Neural-network predictions for real and hypothetical materials (not calculations).

C8H13F2N3O3S in P21 by ML-r2SCAN => elastic shear modulus 5.9 GPa